Machine-learning estimates, not calculations

Formula	Functional	Remark	Result
XeF4(10-2) on a Ba3In2O6(001) substrate	ML-predicted r²SCAN+rVV10	-	work of separation (WoS) 0.7 J/m2
Zr2Se(100) on a cubic ZrO2(110) substrate	ML-predicted r²SCAN+rVV10	this method failed a lab check: work of separation	work of separation (WoS) 1.5 J/m2
LiPb(10-11) on a ZnV2O6(201) substrate	ML-predicted r²SCAN+rVV10	this method failed a lab check: work of separation	work of separation (WoS) 2 J/m2
YMg(111) on a LuS(100) substrate	ML-predicted r²SCAN+rVV10	-	work of separation (WoS) 1.3 J/m2
Mo(110) on Sr-ended SrVO3(001) (cubic perovskite structure)	ML-predicted r²SCAN+rVV10	this method has passed no lab check, and failed one on pairs that react	interfacial cleavage energy 1.2 J/m2
Ni2In3(10-10) on a Hf3AlN(021) substrate	ML-predicted r²SCAN+rVV10	-	work of separation (WoS) 3.4 J/m2
P-3m1 CaMg2N2(0001) on P-62m CaAgP(0001)	ML-predicted r²SCAN+rVV10	-	work of separation (WoS) 0.7 J/m2
Mo3Ge(111) on a Si(111) substrate	ML-predicted r²SCAN+rVV10	this method failed a lab check: work of separation	work of separation (WoS) 4.2 J/m2
YB2(10-10) on a LaScO3(100) substrate	ML-predicted r²SCAN+rVV10	this method failed a lab check: work of separation	work of separation (WoS) 2.3 J/m2
CuCrO2(1-102) on a Mg2GeO4(110) substrate	ML-predicted r²SCAN+rVV10	-	work of separation (WoS) 1.1 J/m2
V(100) on a Nb3B2(100) substrate	ML-predicted r²SCAN+rVV10	-	work of separation (WoS) 5.1 J/m2
Ti3O(10-10) on a Ti3Se4(10-10) substrate	ML-predicted r²SCAN+rVV10	-	work of separation (WoS) 2.1 J/m2
I4/mcm Hf2Ge(101) on Fm-3m TiN(100)	ML-predicted r²SCAN+rVV10	-	work of separation (WoS) 1.7 J/m2
IrSi(011) on a Tc(10-10) substrate	ML-predicted r²SCAN+rVV10	-	work of separation (WoS) 4 J/m2
Mo2N(001) on a Pt(100) substrate	ML-predicted r²SCAN+rVV10	-	work of separation (WoS) 4.3 J/m2
P42/mnm TaO2(110) on Pnma SrZnO2(001)	ML-predicted r²SCAN+rVV10	this method failed a lab check: work of separation	work of separation (WoS) 1.9 J/m2